Neural-network predictions for possibly hypothetical materials (not calculations).

Calculations on In2WO5 in #63 with ML-HSE06 yield an estimated E_gap of 0.98 eV.
With ML-HSE06, we obtain for C16H14Cl2N2O2 in #2 an estimated E_gap of 3.52 eV.
With ML-HSE06, we obtain for LiSmSe2 in #166 (remark: 4f levels left out) an estimated E_gap of 2.23 eV.
With ML-GW (G₀W₀@r²SCAN), we obtain for Be6Zn3CdTe10 in #215 an estimated E_gap of 3.14 eV.
With ML-HSE06, we obtain for Tl3InO6 in #15 an estimated E_gap of 0.60 eV.
Calculations on Tl2CeNpTe4 in #10 with ML-HSE06 yield an estimated E_gap of 1.70 eV.
With ML-HSE06, we obtain for CsCaNb2O6F in Imma an estimated E_gap of 4.03 eV.
With ML-HSE06, we obtain for TlGaFeN3 in #62 an estimated E_gap of 1.36 eV.
With ML-HSE06, we obtain for HfV2O7 in #14 an estimated E_gap of 4.27 eV.
With ML-HSE06, we obtain for K3In3Ge20 in #223 an estimated E_gap of 0.78 eV.
Calculations on ScSI in #59 with ML-DD-r²SCANH with spin-orbit coupling yield an estimated E_gap of 3.02 eV.
With ML-HSE06, we obtain for Cs2Cu3SnF12 in #166 an estimated E_gap of 4.64 eV.
With ML-HSE06, we obtain for Cs2PbMgTe4 in #121 an estimated E_gap of 0.92 eV.
With ML-DD-RSH-CAM with spin-orbit coupling, we obtain for Cu2BaGeS4 in I-42m an estimated E_gap of 2.71 eV.
Calculations on LiHoTe2 in #166 with ML-GW (G₀W₀@r²SCAN) (remark: 4f levels left out) yield an estimated E_gap of 2.08 eV.
With ML-HSE06, we obtain for Ca6IrTe5 in #12 an estimated E_gap of 0.14 eV.
With ML-HSE06, we obtain for Sr2GaOsO6 in #148 an estimated E_gap of 2.30 eV.
Calculations on Mg2OSe in #156 with ML-GW (G₀W₀@r²SCAN) yield an estimated E_gap of 3.86 eV.
With ML-GW (G₀W₀@r²SCAN), we obtain for TiGeO4 in #216 an estimated E_gap of 7.45 eV.
With ML-HSE06, we obtain for YTiSbO6 in #149 an estimated E_gap of 4.65 eV.
With ML-HSE06, we obtain for Co3O2F4 in #2 an estimated E_gap of 1.89 eV.
Calculations on SrCu8Pd3F32 in #187 with ML-HSE06 yield an estimated E_gap of 0.00 eV.
Calculations on Sr2SnO4 in #91 with ML-G0W0 with spin-orbit coupling yield an estimated E_gap of 5.12 eV.
Calculations on LaCuOSe in P4/nmm with ML-HSE06 yield an estimated E_gap of 2.69 eV.